Co2PaZn (Fm-3m), (110) surface / ML-RPBE / adsorption energy of CH₃ calculated with the RPBE functional 0.54 eV